amorphous iron-boron-nitrogen (91 at.% Fe, 6 at.% B and 3 at.% N) was studied in ML-r2SCAN (remark: a learned potential made the glass), where its density equals 7.49 g/cm³.
Within ML-r2SCAN+rVV10, MgHfO2(OH)2 (space group C2/m) is found to have a shear modulus of 44.2 GPa.